Surrogate-model predictions for materials that may not exist:

Ho2Hf2SbTeC3 (Cmme) by ML-r²SCAN => formation energy -0.94 eV per atom
FeCo8Ni23 (P4/mmm) by ML-r²SCAN => estimated band gap 0.00 eV
Hg3Co2O6 (P-1) by ML-r²SCAN+U (remark: without LO-TO splitting) => highest zone-center phonon 703 cm⁻¹
cesium lithium yttrium bromide (Fm-3m) by ML-r²SCAN+rVV10 => electron effective mass 1.80 electron masses
Na2Zn4W4GeS16F6 (P-1) by ML-r²SCANh => formation energy -1.29 eV per atom
Ga0.9375In0.0625N/Ga0.75Al0.25N heterostructure grown on GaN(10−10) by ML-HSE06 with spin–orbit coupling (remark: this method failed a lab check) => electron barrier from the first layer into the second 0.39 eV
Ba2Mg18Nb3Sb2O29 (Cmmm), Nb-site Ti (TiNb) by ML-r²SCAN with HSE06 band edges (remark: further charges may be stable) => transition level above valence band (0/-1) 0.88 eV
SrCuH (P63/mmc) by ML-r²SCAN => bulk modulus 43.5 GPa
La2Rh4CuSn3 (P-4m2) by ML-r²SCAN => plasma frequency 3.34 eV
Nb2Ir2GaSb (I-42d), interstitial H atom (H(i)) by ML-r²SCAN with HSE06 band edges (remark: further charges may be stable) => transition level above valence band (+1/0) 0.94 eV
NbScC2 (P4/mmm) by ML-r²SCAN => shear modulus 177 GPa
MnTaAsO6 (C2/c) by ML-r²SCAN+U and HSE06 => static dielectric constant 19.0
Zr3TiSi3GeS16 (I4/mmm) by ML-r²SCAN+rVV10 => formation energy -1.13 eV per atom
MgSe0.625S0.375/CdSe0.75S0.25 heterostructure grown on GaSb(001) by ML-HSE06 with spin–orbit coupling (remark: this method failed a lab check) => hole barrier from the first layer into the second -0.67 eV
Ru (0001)/single-layer h-BN contact by ML-r²SCAN+rVV10 with HSE06 band edges (remark: this method failed a lab check) => electron barrier 2.88 eV
C6H4N6O8Pb3 (C2/c) by ML-r²SCAN => estimated band gap 3.99 eV
Ag (100)/single-layer ZrSe3 contact by ML-r²SCAN+rVV10 => unrelaxed work of separation 1.18 J/m²
Hf (0001)/fluorite-type SrF2 (110) stack by ML-r²SCAN+rVV10 with HSE06 band edges => electron barrier 2.34 eV
Na2AuSb (Cmcm), Au-site Ba (BaAu) by ML-HSE06 (remark: further charges may be stable) => transition level above valence band (+1/0) 0.67 eV
bismuth(III) oxyiodide (P4/nmm), O interstitial (O(i)), in the growth environment that most promotes this defect by ML-r²SCAN+rVV10 with HSE06 band edges (remark: further charges may be stable) => formation energy with Fermi level in mid gap 2.04 eV
Y (10-10)/single-layer PtSe2 contact by ML-r²SCAN+rVV10 => unrelaxed work of separation 4.31 J/m²
SbPF6 (P63cm) by ML-r²SCAN+rVV10 => estimated band gap 5.23 eV
Sr3AlP3 (Cmce), Al-site Be (BeAl) by ML-r²SCAN+rVV10 with HSE06 band edges (remark: further charges may be stable) => transition level above valence band (0/-1) 0.31 eV
Ni4IrCu (C2/m) by ML-r²SCAN => shear modulus 96 GPa
amorphous In53Si44As3 oxide by ML-r²SCAN+rVV10 (remark: a learned potential made the glass) => formation energy -2.33 eV/atom
LiY3GeS7 (10-10) surface (P63) by ML-r²SCAN => ionization energy 5.73 eV
Cu2MgSiSe4 (010) [Pmn21] on Mg2SiO4 (100) [Pnma] by ML-r²SCAN+rVV10 with HSE06 band edges => valence offset (film less substrate) 1.91 eV
Si3H18BrLaNO13P3 (Cc) by ML-r²SCAN+rVV10 => shear modulus 13.8 GPa
Ag2CdSiSe2S2 (C2), Cd-site Ti (TiCd) by ML-HSE06 (remark: further charges may be stable) => transition level above valence band (0/-1) 2.01 eV
Ca5V3O12 (P4332) by ML-r²SCAN+U (remark: without LO-TO splitting) => highest zone-center phonon 887 cm⁻¹
LaGa4Al (P6/mmm) by ML-r²SCAN => estimated band gap 0.00 eV
Sc2Se3 (C2/m), Dy on Sc's site, in the growth that favours it most by ML-r²SCAN with HSE06 band edges (remark: further charges may be stable) => formation energy with Fermi level in mid gap 0.17 eV